Properties predicted by machine learning for possibly hypothetical materials.

ML-r²SCAN+rVV10 run on cubic CoSi₂(110)/trigonal ZrS₂(0001) stack, lattice match 2 (remark: this method failed a lab check) finished: work of separation = 0.7 J/m²
ML-r²SCAN+rVV10 run on ZrIr2 (Immm), (051) surface finished: work function = 4.5 eV
ML-r²SCAN run on Ca4Fe2O (I41/amd), Ca and Fe on each other's sites, charge: 0 finished: energy to exchange two nearby atoms = 2.2 eV
ML-PBEsol run on C1 N1 Ti2 (I4₁/amd) finished: resistivity at 300 K = 13 μΩ cm
ML-r²SCAN run on Ba6 Dy2 Hf3 Mg2 Si20 (P3m1) finished: shear modulus = 49 GPa
ML-r²SCAN run on Sr3W on amorphous HfO2 (remark: a learned potential made the glass) finished: unrelaxed work of separation = 2.6 J/m²
an ML model of a dielectric-dependent hybrid + spin-orbit coupling run on interface of K₀.₅Ag₀.₅TaO₃ with LaAl₀.₅Lu₀.₅O₃ on a (001) LaAl₀.₅Lu₀.₅O₃ substrate (remark: this method failed a lab check) finished: electron barrier from the first layer into the second = 3.0 eV
ML-r²SCAN+rVV10 run on amorphous Ag37Sn32Ge31 oxide (remark: a learned potential made the glass) finished: density = 6.2 g/cm³
ML-r²SCAN+rVV10 run on barium yttrium tantalum sulfide (Ba₂YTaS₆) (R3̄m) finished: hole mass = 0.9 m_e
ML-HSE06 run on CrFeO3 (R-3c), (01-12) surface, from the bulk band edges finished: ionization potential = 6.6 eV
ML-r²SCAN+rVV10 run on amorphous Ta₁₉.₄Al₁₂.₉O₆₇.₇ (remark: a learned potential made the glass) finished: density = 6.3 g/cm³
ML-r²SCAN run on calcium lutetium zirconium telluride (CaLu₂ZrTe₆) (C2/c) finished: electronic permittivity by r2SCAN = 9
ML-r²SCAN+rVV10 run on 2L-La₂AsI₂ (remark: this method failed a lab check) finished: work of separation = 0.21 J/m²
ML-r²SCAN+rVV10 run on Fm-3m LiBr(100) on Pnma SrSnO3(010) (remark: this method failed a lab check) finished: work of separation = 1.1 J/m²
ML-r²SCAN+rVV10 run on H15 Hf1 N1 Si20 (P2₁) finished: predicted band gap = 1.3 eV
ML-r²SCAN+rVV10 with HSE06 band edges run on tungsten dichloride dioxide (WO₂Cl₂) (Cc), oxygen vacancy defect, in the growth that favours it most (remark: further charges may be stable) finished: formation energy with Fermi level in mid gap = -0.1 eV
ML-r²SCAN, quasi-harmonic to first order run on ZrPt4Cd (P4/n) finished: mean linear thermal expansion at 300 K by r2SCAN = 10 10⁻⁶/K
ML-RPBE run on cerium nickel telluride (Ce₃Ni₃Te₄) (I4̄3d), (110) surface plane finished: adsorption energy of H by RPBE = -0.6 eV
ML-r²SCAN run on Ta3Ru2RhGa3 (P-62m) finished: shear modulus = 95 GPa
ML-r²SCAN with HSE06 band edges run on cobalt aluminum sulfide (CoAl₂S₄) (Fd3̄m), interstitial sulfur, in the growth that favours it most (remark: further charges may be stable) finished: formation energy with Fermi level in mid gap = 2.5 eV
ML-r²SCAN run on (101̄1)-oriented intermetallic Ca₂CoSn₃ surface (R3̄m) finished: surface energy = 0.7 J/m²
ML-HSE06 run on barium iridium oxide (Ba₃Ir₂O₉) (R3̄m) finished: electronic permittivity = 5.3
ML-r²SCAN+rVV10 with HSE06 band edges run on tetragonal PrOI(001)/cubic CdS(111)A heterojunction (remark: 4f levels left out) finished: valence offset (film less substrate) = -1.2 eV
ML-r²SCAN+U+rVV10 and HSE06 run on K₂Ni(GeO₃)₂·4H₂O (P2₁/c) finished: electronic permittivity = 2.6
ML-r²SCAN+rVV10 run on amorphous Sn₁₅.₇Si₁₁.₃Ti₆.₃O₆₆.₇ (remark: a learned potential made the glass) finished: formation energy = -2.4 eV/atom
ML-r²SCAN run on a-SiO₂/a-HfO₂ interface with BO_x interlayer (B dose 3.6×10¹⁴ cm⁻²) (remark: a learned potential made the glass; this method failed a lab check; the HfO2 is largely crystalline) finished: threshold shift = -0.14 V
ML-HSE06 run on Fe1 O8 Si1 W1 Y1 (P3̄m1) finished: predicted band gap = 3.5 eV
ML-r²SCAN+rVV10 run on orthorhombic LaYO₃(110)/hexagonal Si₃N₄(101̄0) stack (remark: this method failed a lab check) finished: work of separation = 2.7 J/m²
ML-r²SCAN+rVV10 run on tetragonal TiSb₂(110)/cubic KNiF₃(100) stack (remark: this method failed a lab check) finished: work of separation = 1.1 J/m²
ML-r²SCAN+rVV10 with HSE06 band edges run on cubic MgS(100)/orthorhombic Rb₂PtS₂(001) heterojunction finished: valence offset (film less substrate) = -3.1 eV
ML-r²SCAN+rVV10 run on CdSnSb2 (P21/c) finished: energy of formation = 0.0 eV per atom
ML-r²SCAN and r²SCAN+rVV10 run on Ag1 P3 Si2 (Cmc2₁) finished: electronic permittivity = 11